Estimated by a model fitted to DFT

estimated r2SCAN+rVV10 predicts that P-3m1 Sb2Te(0001) on R-3m Ti5Al2C3(0001) has a work of separation of 2.54 J/m². estimated r2SCAN+rVV10 gives a film of FeNi3 (111) on cubic C (111) (remark: this method failed a lab check: work of separation) a work of separation of 5.05 J/m².